Rough figures, taken from calculations and perturbed at random

We ran approximate HSE06 on the nearest-neighbour pair of the V_Al defect and F occupying one O site in alpha-Al2O3 (R-3c) (remark: v_Al can rearrange into a lower defect) and found that its binding energy of the pair in charge state -2 is 1.46 eV. We ran approximate HSE06 on a complex of Si substituting for Hf and Y on the Hf site in polar orthorhombic HfO2 (remark: the host may rearrange around Si_Hf–Y_Hf(+2); the host may rearrange around Y_Hf(+1)) and found that its binding energy evaluated at the host's own trapped hole's level is 0.53 eV. We ran approximate HSE06 on a missing Al atom next to a vacancy on the N site in wurtzite AlN (remark: v_Al can rearrange into a lower defect) and found that its binding energy (attraction positive) for v_Al(+1) + v_N(+1) → v_Al–v_N(+2) is 2.62 eV. When B on Ga's site next to Sn on Ga's site in zinc-blende GaAs is calculated with approximate HSE06, the association energy for B_Ga(0) + Sn_Ga(+1) → B_Ga–Sn_Ga(+1) is 0.32 eV. We ran approximate HSE06 on a vacant Si site next to Mg on the Si sublattice in 4H-SiC (remark: Mg_Si–v_Si can rearrange into a lower defect; v_Si can rearrange into a lower defect) and found that its energy gain upon Mg_Si(+1) + v_Si(0) → Mg_Si–v_Si(+1) is 1.09 eV. When a nearest-neighbor pair of a Co atom at an interstitial site and a B atom occupying a Si site in silicon is calculated with approximate HSE06, the binding energy for all-neutral constituents is 1.48 eV. When S on P's site next to a vacancy of P in cubic InP (F-43m) is calculated with approximate HSE06, the pair binding energy for a Fermi level at mid-gap is -0.42 eV. When a complex of Mg at a Si site and a V_O vacancy in alpha-quartz SiO2 is calculated with approximate HSE06, the charge-conserving binding energy for Mg_Si(-2) + v_O(0) → Mg_Si–v_O(-2) is 1.2 eV. We ran approximate HSE06 on a vacancy of S next to a vacancy of Zn in zinc-blende ZnS and found that its neutral complex dissociation energy is 3.4 eV. We ran approximate HSE06 on a complex of a Sc_Hf substitution and strontium at a hafnium site in HfZrO4 (Pc) (an ordered alloy) and found that its binding energy of the -1 complex is 0.41 eV. When a nearest-neighbor pair of P replacing a C atom and an O atom occupying a C site in diamond (C) is calculated with approximate HSE06, the energy released by the reaction O_C(+1) + P_C(+1) → O_C–P_C(+2) is -0.12 eV. We ran approximate HSE06 on one C atom in place of a host As atom immediately neighbouring a single H interstitial in zinc-blende AlAs (F-43m) and found that its binding energy for E_F pinned at the conduction band's bottom is -0.17 eV.